Surrogate-model predictions

## P-3m1 SrMg2Sb2(0001) on F-43m InP(110)
estimated r2SCAN+rVV10 results
work of separation: 0.81 J/m²

## face-centered cubic Au(111) covered by cubic ScSe(100)
estimated r2SCAN+rVV10 results
work of separation: 1.85 J/m²